Q: What does ML-r2SCAN+rVV10 give for amorphous Al37Zn34Ga21Ge8 oxide (remark: a learned potential made the glass)?
A: The density (d) is 4.40 g cm⁻³.

Task: estimate the ML-r2SCAN+rVV10 result for amorphous 90.7HfO2·6Al2O3·3.3Li2O (remark: a learned potential made the glass).
Answer: density (d) 8.77 g cm⁻³

Q: What does ML-r2SCAN+rVV10 give for amorphous Si0.51Ba0.37Al0.12O0.497N0.715 (remark: a learned potential made the glass)?
A: The density (d) is 4.16 g cm⁻³.

Task: estimate the ML-r2SCAN+rVV10 result for amorphous Ge14As81Sb5 (remark: a learned potential made the glass).
Answer: density (d) 4.93 g cm⁻³

Q: What does ML-r2SCAN+rVV10 give for amorphous 27.5Ga2O3·55.1ZnO·17.4Al2O3 (remark: a learned potential made the glass)?
A: The density (d) is 4.73 g cm⁻³.

Q: What does ML-r2SCAN+rVV10 give for amorphous 67.8SiO2·11.1B2O3·21.1SnO2 (remark: a learned potential made the glass)?
A: The density (d) is 2.90 g cm⁻³.

Task: estimate the ML-r2SCAN result for amorphous Mo61Lu27Au12 (remark: a learned potential made the glass).
Answer: density (d) 11.62 g cm⁻³

Q: What does ML-r2SCAN+rVV10 give for amorphous 82.4HfO2·7Ta2O5·10.7ZrO2 (remark: a learned potential made the glass)?
A: The density (d) is 8.95 g cm⁻³.

Q: What does ML-r2SCAN+rVV10 give for amorphous Al0.5Hf0.44La0.06O1.36N0.24 (remark: a learned potential made the glass)?
A: The density (d) is 6.64 g cm⁻³.

Q: What does ML-r2SCAN+rVV10 give for amorphous In12Ge6Se75S7 (remark: a learned potential made the glass)?
A: The density (d) is 4.50 g cm⁻³.

Q: What does ML-r2SCAN give for amorphous Zr76Zn11B13 (remark: a learned potential made the glass)?
A: The density (d) is 6.43 g cm⁻³.

Task: estimate the ML-r2SCAN+rVV10 result for amorphous Al63Ge12Sb18Se7 (remark: a learned potential made the glass).
Answer: density (d) 4.22 g cm⁻³

Q: What does ML-r2SCAN+rVV10 give for amorphous La0.88Si0.12O0.399N0.774 (remark: a learned potential made the glass)?
A: The density (d) is 5.99 g cm⁻³.

Q: What does ML-r2SCAN+rVV10 give for amorphous Sb31As17S52 (remark: a learned potential made the glass)?
A: The density (d) is 4.04 g cm⁻³.

Task: estimate the ML-r2SCAN+rVV10 result for amorphous Ta40Si37Hf23 oxide (remark: a learned potential made the glass).
Answer: density (d) 5.85 g cm⁻³

Q: What does ML-r2SCAN+rVV10 give for amorphous 61.1SnO2·22.2Ta2O5·16.7Al2O3 (remark: a learned potential made the glass)?
A: The density (d) is 6.49 g cm⁻³.